# Machine-learning estimates for real and hypothetical materials (not calculations)

When monoclinic Ba$_2$ZnAsP (P2$_1$/m, No. 11) is calculated with ML-r²SCAN+rVV10 shifted to the HSE06 gap, the estimated onset above band gap is 0.36 eV.